Machine-learning estimates, not calculations

* film of Ti3SiC2(0001) [P63/mmc] on TiIr3(111) [Pm-3m]: ML-predicted r2SCAN+rVV10 interfacial work of separation 5.6 J/m2
* film of In(101) [I4/mmm] on B13C2(01-12) [R-3m]: ML-predicted r2SCAN+rVV10 interfacial work of separation 2.2 J/m2
* film of Ti(0001) [P63/mmc] on SmRh(100) [Pm-3m]: ML-predicted r2SCAN+rVV10 interfacial work of separation 4.9 J/m2
* Fm-3m HoAs(100) on Fm-3m SrO(100): ML-predicted r2SCAN+rVV10 (remark: this method failed a lab check: work of separation) interfacial work of separation 0.7 J/m2
* film of NbB2(10-11) [P6/mmm] on MoTe2(001) [P21/m]: ML-predicted r2SCAN+rVV10 interfacial work of separation 0.6 J/m2
* film of MoSi2(001) [I4/mmm] on CaF2(111) [Fm-3m]: ML-predicted r2SCAN+rVV10 (remark: this method failed a lab check: work of separation) interfacial work of separation 0.5 J/m2
* film of Ag2F(10-10) [P-3m1] on PrH2(110) [Fm-3m]: ML-predicted r2SCAN+rVV10 interfacial work of separation 2.5 J/m2
* film of LaMg(100) [Pm-3m] on RbSmS2(10-11) [R-3m]: ML-predicted r2SCAN+rVV10 (remark: this method failed a lab check: work of separation) interfacial work of separation 1.1 J/m2
* film of Mo3Ge(100) [Pm-3n] on Mo(110) [Im-3m]: ML-predicted r2SCAN+rVV10 interfacial work of separation 4.8 J/m2
* film of Mo2C(010) [Pbcn] on YIr2(111) [Fd-3m]: ML-predicted r2SCAN+rVV10 interfacial work of separation 4.1 J/m2
* film of Cu3Au(111) [Pm-3m] on CdTe(111)A [F-43m]: ML-predicted r2SCAN+rVV10 (remark: this method failed a lab check: work of separation) interfacial work of separation 1.1 J/m2
* film of HgIn(11-20) [R-3m] on MgAu(100) [Pm-3m]: ML-predicted r2SCAN+rVV10 interfacial work of separation 1.6 J/m2